Rough figures, taken from calculations and perturbed at random

Crystal	Space group	System	Theory	Result
rhombohedral LaAlO3	R-3c	empty O lattice site and the N-on-O substitution side by side	approximate HSE06	binding energy in the neutral charge state 2.45 eV
baddeleyite-type HfO2	-	N substituting for O next to Y replacing a Hf atom	approximate HSE06	neutral-state association energy 1.1 eV